Machine-learning estimates, not calculations

[ML-estimated r2SCAN+rVV10] Pm3̄m rubidium auride (110) on P6₃/mmc tungsten diselenide (0001): separation work = 0.37 J/m²
[ML-estimated r2SCAN+rVV10] Imm2 Cu₂SnTe₃(101) on P3̄m1 dititanium oxide (0001): separation work = 2.96 J/m²
[ML-estimated r2SCAN+rVV10] P4/mbm Nb3Si2(110) on Fm-3m SrTe(100) (remark: this method failed a lab check: work of separation): separation work = 1.07 J/m²
[ML-estimated r2SCAN+rVV10] Pm-3m SrTl(100) on F-43m SiC(100) (remark: this method failed a lab check: work of separation): separation work = 3.27 J/m²
[ML-estimated r2SCAN+rVV10] Cmcm SrSn(001) on Pmn2₁ AgCu₂PS₄(010) (remark: this method failed a lab check: work of separation): separation work = 0.85 J/m²
[ML-estimated r2SCAN+rVV10] Imm2 copper germanium telluride (121) on Pmmn Cu₃Sn(100): separation work = 1.19 J/m²
[ML-estimated r2SCAN+rVV10] I4/mmm tungsten disilicide (110) on Cmcm vanadium monoboride (001): separation work = 4.86 J/m²
[ML-estimated r2SCAN+rVV10] I4/m Ta₄N₅(001) on Fm3̄m titanium nitride (100): separation work = 2.12 J/m²
[ML-estimated r2SCAN+rVV10] Cmcm chromium monoboride (111) on P4₁2₁2 silica(100) (remark: this method failed a lab check: work of separation): separation work = 2.13 J/m²
[ML-estimated r2SCAN+rVV10] Fm-3m Pt(111) on P4/mmm MnGa(001): separation work = 5.26 J/m²
[ML-estimated r2SCAN+rVV10] Cmcm YGe3(010) on C2/m Ni3Sn4(100): separation work = 2.73 J/m²
[ML-estimated r2SCAN+rVV10] Pm-3m Po(100) on Fd-3m HfW2(110): separation work = 2.83 J/m²